Machine-learning estimates (not simulated directly):

Ag3 B4 La2 Na3 O12 in #19 by ML-r2SCAN → hole effective mass m_p* 5 mₑ
amorphous Zr89Sn11 oxide by ML-r²SCAN+rVV10 (remark: a learned potential made the glass) → density (d) 5.6 g/cm^3
LaC2/Si(100) Schottky contact by ML-r²SCAN with HSE06 band edges (remark: this method failed a lab check) → electron barrier height 0.2 eV
GaAs(110)/cubic C(110) stack, lattice match 3 by ML-r²SCAN+rVV10 with HSE06 band edges → band offset VBM(GaAs) − VBM(C) 0.2 eV
C9H9BN6O3 in P63/m by ML-PBE0 → clamped-ion dielectric permittivity ε(∞) 2.6
InBi/4H-SiC(0001) Schottky contact by ML-r2SCAN → energy per unit interface area 1.8 J/m²
non-crystalline Sb0.44Te0.31Se0.17Ta0.08 by ML-r²SCAN+D3 (remark: a learned potential made the glass) → formation energy per atom -0.1 eV per atom
Be1 P16 Sr16 Zn7 in #1 by ML-r²SCAN and r²SCAN+rVV10 → clamped-ion dielectric permittivity ε(∞) 8.0
In1 O3 Sc1 in #73, substitutional Zr on the Sc site (Zr_Sc), in the growth that favours it most by ML-r²SCAN with HSE06 band edges (remark: further charges may be stable) → defect formation energy at mid-gap -1.2 eV
Ba1 In3 Ir4 Nb1 Ti5 in #123 by ML-r2SCAN → estimated energy gap 0.0 eV
La4 P1 Rh1 Te2 in #10 by ML-r²SCAN+rVV10 → incompressibility 62 GPa
P1 S3 Sb1 in #62 by ML-r²SCAN+rVV10 → hole effective mass m_p* 1.1 mₑ
Hf2Ni/Si(110) Schottky contact by ML-r²SCAN with HSE06 band edges (remark: this method failed a lab check) → electron barrier height 0.4 eV
Fe1 O12 V3 Y4 in #141, V–Y exchange defect, charge: 0 by ML-r²SCAN+U → energy cost of swapping two nearby atoms 2.1 eV
interface of β-(InxGa1−x)2O3 (x = 0.125) with β-Al0.75In0.5Ga0.75O3, strained to β-In0.25Ga1.75O3 (−201) by an ML model of a dielectric-dependent hybrid+SOC (remark: this method failed a lab check) → band offset CBM(β-Al0.75In0.5Ga0.75O3) − CBM(β-In0.25Ga1.75O3) 0.3 eV
CuZn(110) on SrSnO3(001) (orthorhombic perovskite structure) by ML-r²SCAN+rVV10 (remark: this method failed a lab check) → work of separation 1.4 J/m²
Pt3 Rh1 Si2 in #115, (001) surface plane by an ML model of the study of adsorption in HSE06 (starting from r²SCAN's structures) → HSE06 ΔE_ads(H) -0.5 eV
Ba2 Ga3 In1 Mg1 O9 in #15, (110) surface plane by ML-r2SCAN → IP 5.4 eV
ZnInSbS in Cc, (010) surface by ML-r²SCAN+rVV10 → IP 5.1 eV
Na3BaSr2BiSb2 in Amm2 by ML-HSE06 → estimated energy gap 1.4 eV
HfSi/ZnO(10-10) Schottky contact by ML-r²SCAN with HSE06 band edges (remark: this method failed a lab check) → electron barrier height -0.3 eV
non-crystalline S0.31As0.28Se0.21Te0.2 by ML-r²SCAN with HSE06's shift (remark: a learned potential made the glass; this method failed a lab check) → estimated E_Tauc 1.2 eV
Al5 As2 P1 Se3 in #25, substitutional Sr on the Al site (Sr_Al), in the growth that favours it most by ML-r²SCAN+rVV10 with HSE06 band edges (remark: further charges may be stable) → defect formation energy at mid-gap 2.4 eV
interface of Ca0.5Pb0.5Zr0.75Ti0.25O3 with BiYO3, strained to LaInO3 (001) by an ML model of a dielectric-dependent hybrid+SOC (remark: this method failed a lab check) → band offset CBM(BiYO3) − CBM(Ca0.5Pb0.5Zr0.75Ti0.25O3) 0.3 eV